Task: estimate the ML-r2SCAN+D3 result for silicon-antimony-tellurium-selenium glass (35 at.% Si, 9 at.% Sb, 18 at.% Te and 38 at.% Se) (remark: a learned potential made the glass).
Answer: estimated E$_g$ excluding tail states 1.73 eV

Q: What does ML-r2SCAN+D3 give for Se$_3$S$_2$ glass (remark: a learned potential made the glass)?
A: The estimated E$_g$ excluding tail states is 1.93 eV.

Task: estimate the ML-HSE06 result for amorphous Al58As23Mg19 oxynitride with 34% N (remark: a learned potential made the glass).
Answer: estimated band gap E$_g$ including band-tail states 3.65 eV

Q: What does ML-HSE06 give for Si$_{17.22}$Ta$_{13.71}$Y$_{0.96}$O$_{64.02}$N$_{4.09}$ glass (remark: a learned potential made the glass)?
A: The estimated band gap E$_g$ including band-tail states is 4.34 eV.

Task: estimate the ML-HSE06 result for Si$_{18.5}$La$_{17.8}$O$_{63.7}$ glass (remark: a learned potential made the glass).
Answer: estimated band gap E$_g$ including band-tail states 5.72 eV

Task: estimate the ML-HSE06 result for germanium-arsenic-sulfur glass (43 at.% Ge, 13 at.% As and 44 at.% S) (remark: a learned potential made the glass).
Answer: estimated E$_g$ excluding tail states 1.97 eV

Q: What does ML-HSE06 give for Ga$_{21.9}$La$_{13.1}$Al$_{8.8}$O$_{37.1}$N$_{19.1}$ glass (remark: a learned potential made the glass)?
A: The estimated band gap E$_g$ including band-tail states is 3.51 eV.

Task: estimate the ML-r2SCAN result for Si$_{24.6}$Y$_{6.7}$Al$_{3.9}$O$_{64.9}$ glass (remark: a learned potential made the glass).
Answer: estimated band gap E$_g$ including band-tail states 4.76 eV

Task: estimate the ML-r2SCAN result for Si$_{22.1}$Y$_{13.4}$Al$_{2.7}$O$_{48.8}$N$_{13}$ glass (remark: a learned potential made the glass).
Answer: estimated band gap E$_g$ including band-tail states 3.77 eV

Q: What does ML-r2SCAN+D3 give for arsenic-antimony-tellurium-selenium glass (8 at.% As, 35 at.% Sb, 18 at.% Te and 39 at.% Se) (remark: a learned potential made the glass)?
A: The estimated E$_g$ excluding tail states is 1.28 eV.

Task: estimate the ML-HSE06 result for germanium-silicon-selenium glass (28 at.% Ge, 14 at.% Si and 58 at.% Se) (remark: a learned potential made the glass).
Answer: estimated E$_g$ excluding tail states 2.28 eV

Q: What does ML-r2SCAN+D3 give for gallium-germanium-silicon-tellurium glass (4 at.% Ga, 31 at.% Ge, 16 at.% Si and 49 at.% Te) (remark: a learned potential made the glass)?
A: The estimated E$_g$ excluding tail states is 1.10 eV.

Task: estimate the ML-r2SCAN result for Si$_{21.3}$Sr$_{10.3}$Ti$_{5.1}$O$_{63.2}$ glass (remark: a learned potential made the glass).
Answer: estimated band gap E$_g$ including band-tail states 3.36 eV

Task: estimate the ML-HSE06 result for amorphous As47Si8Se45 (remark: a learned potential made the glass).
Answer: estimated E$_g$ excluding tail states 2.16 eV

Q: What does ML-HSE06 give for Si$_{28}$Y$_{7.8}$Ta$_{1.5}$O$_{45.1}$N$_{17.6}$ glass (remark: a learned potential made the glass)?
A: The estimated band gap E$_g$ including band-tail states is 4.37 eV.

Q: What does ML-r2SCAN+D3 give for amorphous Sb23Ge25Se34Te18 (remark: a learned potential made the glass)?
A: The estimated E$_g$ excluding tail states is 1.18 eV.

Task: estimate the ML-HSE06 result for germanium-arsenic-selenium glass (2 at.% Ge, 67 at.% As and 31 at.% Se) (remark: a learned potential made the glass).
Answer: estimated E$_g$ excluding tail states 1.85 eV

Task: estimate the ML-r2SCAN result for Si$_{18.8}$Sc$_{13.3}$Sr$_7$O$_{53.6}$N$_{7.3}$ glass (remark: a learned potential made the glass).
Answer: estimated band gap E$_g$ including band-tail states 3.61 eV

Q: What does ML-HSE06 give for Si$_{14.6}$Al$_{9.5}$Sc$_{9.5}$Ti$_{2.9}$O$_{63.5}$ glass (remark: a learned potential made the glass)?
A: The estimated band gap E$_g$ including band-tail states is 4.80 eV.

Task: estimate the ML-r2SCAN result for amorphous Si57Sc26Y17 oxide (remark: a learned potential made the glass).
Answer: estimated band gap E$_g$ including band-tail states 4.47 eV

Task: estimate the ML-HSE06 result for amorphous S oxynitride with 28% N (remark: a learned potential made the glass).
Answer: estimated band gap E$_g$ including band-tail states 4.06 eV

Q: What does ML-r2SCAN give for amorphous Si59Mg32Al9 oxide (remark: a learned potential made the glass)?
A: The estimated band gap E$_g$ including band-tail states is 4.36 eV.

Task: estimate the ML-HSE06 result for tin-tellurium-selenium glass (32 at.% Sn, 24 at.% Te and 44 at.% Se) (remark: a learned potential made the glass).
Answer: estimated E$_g$ excluding tail states 1.39 eV

Q: What does ML-HSE06 give for germanium-silicon-tellurium glass (33 at.% Ge, 11 at.% Si and 56 at.% Te) (remark: a learned potential made the glass)?
A: The estimated E$_g$ excluding tail states is 1.35 eV.